Q: What does ML-r²SCAN give for SrSc2O4 in C2/c?
A: The static dielectric constant is 16.9.

Task: estimate the ML-r²SCAN result for Ga7CuSr2 in P-4m2.
Answer: ΔHf -0.44 eV atom⁻¹

Q: What does ML-r²SCAN give for a dilute Sc solute in Al in I4/mmm?
A: The enthalpy of dissolution of the solute from its elemental form is -1.25 eV.

Task: estimate the ML-r²SCAN result for a-SiO2/a-HfO2 (oxide layer: 50% Ge + 50% Zr) (remark: a learned potential made the glass; this method failed a lab check; the HfO2 is largely crystalline).
Answer: ΔVT -0.083 V

Task: estimate the ML-r²SCAN result for a crystalline Hf3ZrC4 gate electrode on a-Al2O3 (remark: a learned potential made the glass; this method failed a lab check).
Answer: effective work function (EWF) 4.57 eV

Task: estimate the ML-r2SCAN with HSE06's shift result for a-Hf–W–O (20.8 at.% Hf, 9.4 at.% W and 69.8 at.% O) (remark: a learned potential made the glass; this method failed a lab check).
Answer: estimated optical gap E_opt from Tauc extrapolation 4.15 eV

Task: estimate the ML-r²SCAN result for the ScKO2(10-14) surface in R-3m (from the bulk band edges).
Answer: ionization energy 4.24 eV

Task: estimate the ML-r²SCAN result for the Pd2Mn2Ti5(0001) surface in P-3m1.
Answer: work function 3.73 eV

Task: estimate the ML-HSE06 result for CdErAcCs4Te6 in Cmcm (remark: 4f levels left out).
Answer: estimated bandgap energy 2.36 eV

Q: What does ML-r²SCAN give for a dilute solid solution of scandium in Si in I4_1/amd?
A: The enthalpy of dissolution of the solute from its elemental form is -0.14 eV.

Q: What does ML-r²SCAN give for Lu5SN4 in P4/nmm?
A: The bulk modulus B0 is 159 GPa.

Task: estimate the ML-r2SCAN+rVV10 result for amorphous Ni60B32Na8 oxide (remark: a learned potential made the glass).
Answer: mass density 4.02 g/cc

Q: What does ML-r2SCAN+rVV10 give for Cu3Au(111) deposited on Ta-ended ε-Fe2N-structured Ta2N(0001) (remark: this method failed a lab check)?
A: The ideal work of separation (W_sep) is 4.28 J m-2.

Q: What does ML-HSE06 give for ordered Na0.375K0.625Cl in Aem2?
A: The estimated bandgap energy is 6.47 eV.

Task: estimate the ML-r²SCAN result for an Al3Mo gate electrode on a-Al2O3, interfacial oxygen 4.5 nm⁻² (remark: a learned potential made the glass; this method failed a lab check).
Answer: effective work function (EWF) 3.77 eV

Task: estimate the ML-r²SCAN result for a Ti3Ba gate electrode on a-ZrO2 (remark: a learned potential made the glass; this method failed a lab check).
Answer: effective work function (EWF) 3.55 eV